Values estimated by a neural network for possibly hypothetical materials (not calculations)

| Compound | Symmetry | Theory | Remark | Maximum zone-center phonon frequency (no LO-TO splitting) [cm⁻¹] |
|---|---|---|---|---|
| Pa$_2$Bi$_4$O$_3$ | P1 | ML-DFT-r2SCAN | without LO-TO splitting | 496 |
| AlGe2As | Pmm2 | ML-HSEsol | without LO-TO splitting | 387 |
| LiScVO$_4$ | Cmcm | ML-DFT-r2SCAN | without LO-TO splitting | 832 |
| SrSc$_2$SiO$_6$ | P$\bar{1}$ | ML-DFT (LDA) | without LO-TO splitting | 958 |
| Li$_2$Sn$_2$O$_3$ | I2$_1$3 | ML-DFT-HSE06 | without LO-TO splitting | 684 |
| Cs$_6$Rb$_6$Te$_2$O$_3$ | Cmmm | ML-DFT-r2SCAN | without LO-TO splitting | 318 |
| Y2GeO5 | Pnma | ML-DFT-r2SCAN | without LO-TO splitting | 805 |
| Pt$_2$GeO$_6$ | C2/m | ML-r2SCAN+rVV10 | without LO-TO splitting | 639 |
| ZrPo$_3$O$_8$ | Ia$\bar{3}$ | ML-HSEsol | without LO-TO splitting | 757 |
| Ag$_4$CdAs$_2$S$_7$ | Cc | ML-DFT-r2SCAN | without LO-TO splitting | 390 |
| stannite-type Cu$_2$MgSnSe$_4$ | - | ML-DFT-r2SCAN | without LO-TO splitting | 284 |
| Fe$_2$RhBO$_6$ | Pnma | ML-r2SCAN+D4 | without LO-TO splitting | 1033 |
| Ba2MgWO6 | Cmcm | ML-DFT-r2SCAN | without LO-TO splitting | 830 |
| Co$_2$GeS$_4$ | I$\bar{4}$ | ML-r2SCAN+rVV10 | without LO-TO splitting | 386 |
| K$_2$HfAg$_2$Te$_4$ | Pmc2$_1$ | ML-r2SCAN+rVV10 | without LO-TO splitting | 197 |
| WSn | P$\bar{1}$ | ML-DFT-r2SCAN | without LO-TO splitting | 247 |